{"formula": "AuC3O3F11", "sg": "R-3m", "xc": "ML-r²SCAN+rVV10 and r²SCAN", "α_h": 8.3}
{"formula": "YAg2In", "sg": "Fm-3m", "xc": "ML-r2SCAN meta-GGA", "700–1350 nm absorption cross section per volume of a sphere in water in the small-particle limit [μm²/μm³]": 6.01}
{"formula": "Ta2Rb3Cs3O8", "sg": "Pnma", "xc": "ML-r2SCAN meta-GGA", "phonon free energy at 298 K [meV/atom]": -18}
{"formula": "ZnPdEu2N", "sg": "P21/m", "xc": "ML-r2SCAN meta-GGA", "L*": 67.2}
{"formula": "Re2Ce", "sg": "Fd-3m", "xc": "ML-r2SCAN meta-GGA", "lowest plasmon energy [eV]": 14.4}
{"formula": "Mo3Fe6GaIn7O26", "sg": "I-4", "xc": "ML-HSE06 hybrid DFT", "sub-bandgap reflectance": 0.157}
{"formula": "Al5Mg2", "sg": "C2/m", "xc": "ML-r2SCAN meta-GGA", "ρλ along the most favorable axis [×10⁻¹⁶ Ω m²]": 7.0}
{"formula": "Na2YSbSe4", "sg": "P2/m", "xc": "ML-r²SCAN+rVV10", "cohesive energy per atom with spin-orbit coupling (SOC) [eV/atom]": 3.83}
{"formula": "boron selenide", "sg": "P21/c", "case": "T = 300 K", "xc": "ML-r²SCAN+rVV10", "heat-capacity-weighted anharmonic phonon linewidth as a percentage of frequency": 1.08}
{"formula": "SnPtCu2", "sg": "Pmmn", "xc": "ML-r2SCAN meta-GGA", "minimum Drude plasma frequency over polarization directions [eV]": 6.10}
{"formula": "PdLu2", "sg": "I4/mmm", "xc": "ML-r2SCAN meta-GGA", "cohesive energy E_c [eV/atom]": 4.88}
{"formula": "In28Hf28HoLa21", "sg": "Immm", "xc": "ML-r2SCAN meta-GGA", "maximum plasma frequency [eV]": 2.51}
{"formula": "CrScSO6", "sg": "P-31c", "xc": "ML-r²SCAN+U", "energy distance to the next-lowest conduction band with the same spin orientation [eV]": 0.01}
{"formula": "MoHfO4", "sg": "I41/amd", "xc": "ML-r²SCAN+U+rVV10", "maximum atomic magnetic moment μ_max [μ_B]": 1.35}
{"formula": "Sr2AlGeRu2O10", "sg": "Pc", "xc": "ML-r²SCAN+U", "predicted hydrostatic deformation potential of the gap (dE_g/dlnV) [eV]": 0.55}
{"formula": "Zn2GeSb4S10", "sg": "P42/mbc", "case": "Ge vacancy (VGe), defect formation energy minimized over growth conditions", "xc": "ML-r²SCAN+rVV10 with HSE06 band edges", "remark": "further charges may be stable", "E_f(q = +2, E_F = E_VBM) [eV]": 0.37}